Q: What does ML-DFT (r2SCAN) give for amorphous Ni oxynitride with 69% N (remark: a learned potential made the glass)?
A: The low-frequency dielectric constant is 15.9.

Q: What does ML-r2SCAN+rVV10 with HSE06 band edges give for GeO2(10-11) (P3121) covered by ZrMo2(110) (Fd-3m) (remark: this method failed a lab check)?
A: The E_c − E_F at the interface is 0.27 eV.